Surrogate-model predictions

{"formula": "HfSiO4 (hafnium orthosilicate)", "sg": "I4_1/amd, tetragonal", "case": "iron-on-silicon substitution complexed with a carbon-on-hafnium substitution", "xc": "ML-predicted DFT-HSE06", "remark": "shallow levels aren't counted", "charge-state transition level (-2/-4) referenced to the VBM [eV]": 5.36}
{"formula": "3C-carborundum", "case": "antimony-on-carbon substitution complexed with a copper-on-carbon substitution", "xc": "estimated DFT-HSE06", "E_bind (positive if bound) for neutral defects [eV]": 1.87}
{"formula": "anatase titania", "sg": "I4_1/amd, tetragonal", "case": "diffusion of interstitial iodine, 1- charge state", "xc": "estimated DFT-r2SCAN", "migration barrier [eV]": 0.98}
{"formula": "ZnO (zinc(II) oxide)", "case": "niobium-on-zinc substitution complexed with an arsenic-on-oxygen substitution", "xc": "ML-predicted DFT-HSE06", "remark": "shallow levels aren't counted", "charge-state transition level (+2/+1) referenced to the VBM [eV]": 1.88}
{"formula": "β-Si3N4", "sg": "P63/m", "case": "Sc on Si's site next to Sr on Si's site", "xc": "ML-predicted DFT-HSE06", "E_bind (positive if bound) for EF = Ev + Eg/2 [eV]": -0.96}
{"formula": "m-hafnium dioxide", "case": "oxygen vacancy complexed with a molybdenum-on-hafnium substitution", "xc": "ML-DFT-HSE06", "E_bind (positive if bound) for neutral defects [eV]": 0.9}
{"formula": "α-aluminium oxide", "case": "gallium-on-aluminum substitution complexed with an iron-on-aluminum substitution", "xc": "ML-predicted DFT-HSE06", "E_bind (positive if bound) for p-type limit, EF = Ev [eV]": -0.18}
{"formula": "zinc-blende GaAs", "sg": "F-43m", "case": "F on As's site next to Ta on Ga's site", "xc": "estimated DFT-HSE06", "remark": "shallow levels aren't counted", "charge-state transition level (0/-2) under the CBM [eV]": 0.01}